Surrogate-model predictions

formula; theory; remark; W_sep [J/m2]
Fm-3m ThO2(111) on F-43m ZnS(110); ML-r2SCAN+rVV10; -; 0.62
hexagonal LaGa2 (10-12)/hexagonal Os (0001) interface; ML-r2SCAN+rVV10; -; 3.25
Pnma Ni2Si(100) on Fm-3m Li3Sb(100); ML-r2SCAN+rVV10; this method failed a lab check: work of separation; 2.01
cubic YPt3 (111)/rhombohedral RhF3 (0001) interface; ML-r2SCAN+rVV10; this method failed a lab check: work of separation; 3.64
P-31m CaSb2O6(11-20) on P2/c MgWO4(010); ML-r2SCAN+rVV10; -; 1.3
hexagonal BN (0001)/monoclinic LiTa3O8 (010) interface; ML-r2SCAN+rVV10; -; 0.33
hexagonal WN (0001)/rhombohedral TlBiS2 (0001) interface; ML-r2SCAN+rVV10; this method failed a lab check: work of separation; 1.12
cubic KCl (100)/monoclinic ZnV2O6 (001) interface; ML-r2SCAN+rVV10; -; 0.27
trigonal TiS2 (0001)/trigonal MgBe2N2 (0001) interface; ML-r2SCAN+rVV10; -; 0.53
monoclinic MoO2 (010)/rhombohedral ZnSnF6 (01-12) interface; ML-r2SCAN+rVV10; this method failed a lab check: work of separation; 0.88
hexagonal LaGa2 (10-11)/tetragonal Zr3Te (101) interface; ML-r2SCAN+rVV10; -; 2.09
trigonal SrZn2As2 (10-11)/trigonal Nd2O2Se (01-11) interface; ML-r2SCAN+rVV10; -; 0.83
orthorhombic Ga (111)/tetragonal Na3PaF8 (110) interface; ML-r2SCAN+rVV10; this method failed a lab check: work of separation; 0.4
Fm-3m ZrN(100) on Pnma SrCO3(101); ML-r2SCAN+rVV10; this method failed a lab check: work of separation; 0.92
RuAl(110) on MoB2(01−12) (rhombohedral MoB2 structure); ML-r2SCAN+rVV10; this method has passed no lab check, and failed one on pairs that react; 3.94
monoclinic Ta6S (100)/orthorhombic LiB3O5 (100) interface; ML-r2SCAN+rVV10; this method failed a lab check: work of separation; 0.95
cubic MgPd (111)/trigonal PtSe2 (0001) interface; ML-r2SCAN+rVV10; -; 1.3
tetragonal V8N (100)/cubic CoSi (100) interface; ML-r2SCAN+rVV10; -; 4.89
P63/mmc Ti(0001) on Pnnm CaCl2(110); ML-r2SCAN+rVV10; this method failed a lab check: work of separation; 0.84
hexagonal WN (0001)/cubic Pd16S7 (110) interface; ML-r2SCAN+rVV10; -; 4.07
cubic YP (100)/cubic PtP2 (100) interface; ML-r2SCAN+rVV10; this method failed a lab check: work of separation; 1.74
Pm-3m NdB6(111) on I41/amd Sn(101); ML-r2SCAN+rVV10; -; 0.98
tetragonal Ca4P2O (001)/hexagonal SrAgP (10-12) interface; ML-r2SCAN+rVV10; -; 1.04
tetragonal MnPt (001)/cubic Ag (100) interface; ML-r2SCAN+rVV10; -; 3.11
orthorhombic YCuS2 (100)/cubic CsF (100) interface; ML-r2SCAN+rVV10; -; 0.42
Pm-3m SmRh(110) on P-62m TaN(10-11); ML-r2SCAN+rVV10; -; 3.04
Fddd Ag2SO4(001) on Fm-3m K2S(111); ML-r2SCAN+rVV10; -; 0.46
C2/m Ni3Sn4(001) on Ibam SiSe2(110); ML-r2SCAN+rVV10; this method failed a lab check: work of separation; 0.41
cubic AlSb (110)/cubic KCl (100) interface; ML-r2SCAN+rVV10; -; 0.19
cubic Cs2TeBr6 (111)/cubic CaF2 (111) interface; ML-r2SCAN+rVV10; -; 0.25
hexagonal Ti2AlN (10-10)/hexagonal LaBr3 (11-20) interface; ML-r2SCAN+rVV10; this method failed a lab check: work of separation; 0.52
monoclinic V2O5 (001)/cubic SrO (100) interface; ML-r2SCAN+rVV10; -; 0.61